Output of a DFT surrogate for possibly hypothetical materials:

Hf7Mo(P2O7)8 (No. 1), (100) slab, from the bulk band edges
functional: ML-HSE06 hybrid DFT
ionization energy: 8.12 eV

cubic AgBr(110) on a SrAc2O4(110) (I41/a) substrate
functional: ML-r2SCAN+rVV10
remark: this method failed a lab check
work of separation: 1.08 J/m²

BSeF (No. 6)
functional: ML-r2SCAN meta-GGA
bulk modulus: 21.5 GPa

Mo4SeS7 (P63mc), F on S's site
functional: ML-r2SCAN+rVV10 with HSE06 band edges
remark: further charges may be stable
transition level above valence band (+1/0): 0.58 eV

CuP2Se (No. 61), substitutional antimony impurity at the selenium site
functional: ML-r2SCAN+rVV10 with HSE06 band edges
remark: further charges may be stable
transition level above valence band (0/-1): 0.60 eV

Ce6Si4S17 (No. 2), (101) slab
functional: ML-r2SCAN meta-GGA
surface energy: 0.47 J/m2

NaLiMg2Zn2Ga2Te8 (No. 81), (103) slab
functional: ML-r2SCAN meta-GGA
surface energy: 0.36 J/m2

Ti(0001)/single-layer ZrSe2
functional: ML-r2SCAN+rVV10 with HSE06 band edges
remark: this method failed a lab check
electron barrier: 0.43 eV

Ni2Ge on SiGe(001)
functional: ML-r2SCAN meta-GGA
interface energy: 0.74 J/m²

H2GeO3 (No. 36)
functional: ML-r2SCAN meta-GGA
static dielectric constant: 5.65

Sc2FeCuC (No. 123), (001) slab
functional: ML-RPBE
adsorption energy of CO by RPBE: -2.20 eV

YSc2Co9C3 (No. 74), neutral cobalt vacancy defect, Co-rich limit
functional: ML-r2SCAN meta-GGA
formation energy: 1.17 eV

Be(0001) on SrF2(110) (fluorite structure)
functional: ML-r2SCAN+rVV10 with HSE06 band edges
electron barrier: 4.16 eV

Pnma CaH2(011) on Fm-3m CaSe(100)
functional: ML-r2SCAN+rVV10 with HSE06 band edges
valence offset (film less substrate): -0.85 eV

NiAg6Zn2 (No. 69)
functional: ML-HSE06 hybrid DFT
estimated band gap: 0.00 eV

Pd(001)/NaCl(110) interface
functional: ML-r2SCAN+rVV10
remark: this method failed a lab check
work of separation: 0.75 J/m²

YRh on AlN(000-1)
functional: ML-r2SCAN with HSE06 band edges
remark: this method failed a lab check
electron barrier: 2.66 eV

MgMnV8O14 (No. 85), migration of the magnesium vacancy, ion charge: 2, path: the easiest
functional: ML-HSE06 on a learned potential's paths
migration barrier: 1.31 eV

YRu2Al2B (P4/mmm)
functional: ML-r2SCAN meta-GGA
plasma frequency: 3.75 eV

amorphous Te47S47Si6
functional: ML-r2SCAN+D3
remark: a learned potential made the glass
estimated gap without tail states: 1.22 eV

amorphous Sn63Ga25Al12 oxide
functional: ML-r2SCAN+rVV10
remark: a learned potential made the glass
Young's modulus: 134 GPa

stack of two RhNiSe4 monolayers
functional: ML-r2SCAN+rVV10
remark: this method failed a lab check
work of separation: 0.672 J/m²

BaSr3Zn3Te3S12 (No. 11)
functional: ML-r2SCAN+rVV10
bulk modulus: 39.2 GPa

Mg2BeIn2Ga2Sn2P10 (No. 160)
functional: ML-HSE06 hybrid DFT
estimated band gap: 0.76 eV